Surrogate-model predictions for possibly hypothetical materials (not simulated directly)

When In0.3125Al0.6875As0.8125Sb0.1875/In0.5Ga0.5As (substrate: InP(001)) is calculated with ML-HSE06 + spin-orbit coupling (remark: this method failed a lab check), the hole barrier from the first layer into the second is -0.1 eV.
When Al0.125Ga0.875As/In0.3125Al0.5Ga0.1875P (substrate: GaAs(001)) is calculated with ML-HSE06 + spin-orbit coupling (remark: this method failed a lab check), the hole barrier from the first layer into the second is 0.6 eV.
When Al0.125Ga0.875Sb/In0.1875Ga0.8125As0.6875Sb0.3125 (substrate: GaAs0.8125Sb0.1875(110)) is calculated with ML-HSE06 + spin-orbit coupling (remark: this method failed a lab check), the hole barrier from the first layer into the second is 0.6 eV.
When Si0.96875Ge0.03125/Si0.71875Ge0.28125 (substrate: Ge(001)) is calculated with ML-HSE06 + spin-orbit coupling (remark: this method failed a lab check), the hole barrier from the first layer into the second is -0.1 eV.
When Al0.875Ga0.125As0.75P0.25/In0.4375Al0.5625As0.375P0.625 on Al0.9375Ga0.0625As(001) is calculated with ML-HSE06 + spin-orbit coupling (remark: this method failed a lab check), the hole barrier from the first layer into the second is 0.0 eV.
We ran ML-HSE06 + spin-orbit coupling on In0.6875Al0.3125As0.3125P0.6875/In0.5Al0.3125Ga0.1875As0.875P0.125 (substrate: GaP0.5625Sb0.4375(110)) (remark: this method failed a lab check) and found that its hole barrier from the first layer into the second is -0.3 eV.
We ran ML-HSE06 + spin-orbit coupling on Al0.8125Ga0.1875N/In0.1875Ga0.8125N (substrate: AlN(10−10)) (remark: this method failed a lab check) and found that its hole barrier from the first layer into the second is -1.0 eV.
When In0.5625Ga0.4375As/InAs0.8125Sb0.1875 (substrate: InAs0.8125Sb0.1875(001)) is calculated with ML-HSE06 + spin-orbit coupling (remark: this method failed a lab check), the hole barrier from the first layer into the second is 0.0 eV.
We ran ML-HSE06 + spin-orbit coupling on Zn0.0625Cd0.9375Se/Hg0.4375Cd0.5625Se (substrate: Hg0.3125Cd0.6875S(001)) (remark: this method failed a lab check) and found that its hole barrier from the first layer into the second is -0.3 eV.
We ran ML-HSE06 + spin-orbit coupling on GaN/In0.1875Al0.5Ga0.3125N (substrate: ZnO(0001)) (remark: this method failed a lab check) and found that its hole barrier from the first layer into the second is 0.2 eV.
When InAs/Al0.5Ga0.5As0.75P0.25 (substrate: In0.25Al0.75As(001)) is calculated with ML-HSE06 + spin-orbit coupling (remark: this method failed a lab check), the hole barrier from the first layer into the second is 0.5 eV.
When In0.875Al0.125As/In0.0625Ga0.9375As0.25Sb0.75 (substrate: GaSb(001)) is calculated with ML-HSE06 + spin-orbit coupling (remark: this method failed a lab check), the hole barrier from the first layer into the second is -0.5 eV.
We ran ML-HSE06 + spin-orbit coupling on In0.9375Ga0.0625As/Al0.25Ga0.75As0.625Sb0.375 (substrate: ZnS0.375Te0.625(110)) (remark: this method failed a lab check) and found that its hole barrier from the first layer into the second is 0.0 eV.
We ran ML-HSE06 + spin-orbit coupling on Si0.03125Ge0.96875/In0.125Al0.125Ga0.75Sb on ZnTe(001) (remark: this method failed a lab check) and found that its hole barrier from the first layer into the second is 0.1 eV.
We ran ML-HSE06 + spin-orbit coupling on In0.4375Ga0.5625As0.25P0.75/In0.5625Al0.3125Ga0.125P (substrate: InP(001)) (remark: this method failed a lab check) and found that its hole barrier from the first layer into the second is 0.3 eV.
We ran ML-HSE06 + spin-orbit coupling on In0.25Ga0.75N/Al0.75Ga0.25N on Al0.1875Ga0.8125N(0001) (remark: this method failed a lab check) and found that its hole barrier from the first layer into the second is 0.8 eV.
We ran ML-HSE06 + spin-orbit coupling on Al0.875Ga0.125As/In0.125Al0.125Ga0.75As0.8125P0.1875 (substrate: GaAs(001)) (remark: this method failed a lab check) and found that its hole barrier from the first layer into the second is -0.4 eV.
When Cd0.375Mg0.625Se/MgS on Ge(001) is calculated with ML-HSE06 + spin-orbit coupling (remark: this method failed a lab check), the hole barrier from the first layer into the second is 1.2 eV.
We ran ML-HSE06 + spin-orbit coupling on Hg0.125Zn0.875Se0.9375Te0.0625/Al0.125Ga0.875As0.9375P0.0625 (substrate: Si(001)) (remark: this method failed a lab check) and found that its hole barrier from the first layer into the second is -0.5 eV.
We ran ML-HSE06 + spin-orbit coupling on In0.5Al0.5As/In0.25Al0.75As0.6875Sb0.3125 (substrate: InAs(110)) (remark: this method failed a lab check) and found that its hole barrier from the first layer into the second is -0.2 eV.
When GaAs/Al0.1875Ga0.8125P0.5625Sb0.4375 on GaAs(001) is calculated with ML-HSE06 + spin-orbit coupling (remark: this method failed a lab check), the hole barrier from the first layer into the second is -0.3 eV.
When Si0.9375Sn0.0625/AlAs0.9375P0.0625 (substrate: GaAs(001)) is calculated with ML-HSE06 + spin-orbit coupling (remark: this method failed a lab check), the hole barrier from the first layer into the second is 0.6 eV.
We ran ML-HSE06 + spin-orbit coupling on In0.4375Al0.4375Ga0.125Sb/CdSe0.6875Te0.3125 on GaSb(110) (remark: this method failed a lab check) and found that its hole barrier from the first layer into the second is 1.1 eV.
When In0.1875Al0.8125As/Al0.6875Ga0.3125As on GaAs(001) is calculated with ML-HSE06 + spin-orbit coupling (remark: this method failed a lab check), the hole barrier from the first layer into the second is 0.0 eV.